formula & symmetry & method & imaginary part of the dielectric function at 633 nm \\
\hline
CoIrTi$_4$ & Cmmm & ML-r²SCAN & 31.7 \\
Ba$_2$Ca$_7$Sr$_2$ & C2/m & ML-r²SCAN & 4.8 \\
Ce$_3$Ga$_{18}$Ge$_2$ScW & P2$_1$/m & ML-r²SCAN & 31.6 \\
Ir5CuAl4 & R-3m & ML-r²SCAN & 16.5 \\
InNiZn2 & #63 & ML-r²SCAN & 24.6 \\
La2Cu2GeB & P3m1 & ML-r²SCAN & 12.6 \\
BiPt$_3$Te & Cmcm & ML-r2SCAN+rVV10 & 21.5 \\
Ho2Co4SAs3 & P-4m2 & ML-r²SCAN & 15.7 \\
CuLa$_2$Pd$_8$Y$_6$ & R-3m & ML-r²SCAN & 12.8 \\
Cu$_5$Ga$_4$Hf$_2$ & P-1 & ML-r²SCAN & 23.9 \\
As$_6$Ba$_5$Sn$_2$ & Pbam & ML-r2SCAN+rVV10 & 6.1 \\
Ca2Zn3Cr4Mo3Rh & P3m1 & ML-r²SCAN & 26.5 \\
Cu$_3$GaLa$_2$ & Imm2 & ML-r²SCAN & 12.5 \\
HfAl & Pmmm & ML-r²SCAN & 19.4 \\
CuHfZn$_5$ & P4/mmm & ML-r²SCAN & 16.2 \\
Ba6Sn4BiRh2Au9 & P-6m2 & ML-r²SCAN & 14.3 \\
GaMoZr$_2$ & P4mm & ML-r²SCAN & 26.2 \\
AsCdSn$_2$ & P-3m1 & ML-r2SCAN+rVV10 & 25.9 \\
Hf$_2$RuV$_3$ & P4/mmm & ML-r²SCAN & 25.3 \\
CuSi$_3$SrY & Fmmm & ML-r²SCAN & 16.6 \\
Au$_2$Ir$_5$Zn$_2$ & C2/m & ML-r²SCAN & 32.8 \\
Pd$_9$Sb$_9$Ti$_7$ & C2 & ML-r²SCAN & 20.8 \\
B$_7$Hf$_2$HgLiMg & P-3m1 & ML-r²SCAN & 14.4 \\
Hf$_6$N$_2$Pd & P-62m & ML-r²SCAN & 21.6 \\
ZnPd2Pt & Cmcm & ML-r²SCAN & 21.1 \\
Hf$_2$Nb & R-3 & ML-r²SCAN & 21.0 \\
Ba$_2$Ga$_4$MgRh$_3$ & P-4m2 & ML-r²SCAN & 14.2 \\
Sc5ZnGe4 & P4/mmm & ML-r²SCAN & 19.7 \\
Ge$_6$NbPt$_2$Ti$_2$Zn & Pm & ML-r²SCAN & 26.7 \\
Au$_2$Cu$_2$Mg$_2$ScZr & P-4m2 & ML-r²SCAN & 10.3 \\
GaO$_6$PSc$_3$Ti$_3$ & P4/mmm & ML-r2SCAN+rVV10 & 8.0 \\
Rh$_5$RuSb$_6$ & P2$_1$/m & ML-r²SCAN & 19.9 \\